However they are worded, all statements below give machine-learned estimates of the named method's results, not calculations or measurements. Some random noise has been added.

With exchange and correlation described by ML-estimated HSE06, the pair stabilization energy (energy saved by combining two neutral defects into a neutral complex) for one Cu atom in an interstitial position trapped at a single Ge vacancy in SiGe, ordered as zinc blende (the real alloy is random) is 3.01 eV.
In ML-estimated HSE06, the complex binding energy (sum of the two neutral formation energies minus that of the neutral pair) associated with a single Re atom replacing Si and Li at an interstitial site on neighbouring sites in Si2N2O is 5.0 eV.
The value we adopt for the ML-estimated HSE06 pairing energy (isolated neutral defects minus neutral pair, positive if bound) of In0.5Ga0.5As, with In and Ga in alternate (001) planes (the real alloy is mostly random) with interstitial Cu sitting right next to a single Co interstitial is about 0.6 eV.
For a system consisting of an extra Ag atom on the monolayer directly beside the H_S substitutional defect in monolayer WS2 (remark: all defects neutral), the ML-estimated HSE06 defect-defect binding energy is about 2.2 eV.
System: Nb(110) on C49-type HfSi2(111) with 14.0 O atoms per square nanometre between them (remark: this method has passed no lab check, and failed one on pairs that react); functional: ML-estimated r2SCAN+rVV10; relaxed adhesion energy (work per area to split the interface, minimized over which surface keeps the impurity): 1.3 J/m².
Estimated pair binding strength (energy by which the neutral pair lies below its separate neutral constituents) for a complex of Te on the O sublattice and one As atom in place of a host O atom at nearest-neighbour separation in bixbyite Sc2O3 (ML-estimated HSE06): about 1.1 eV.
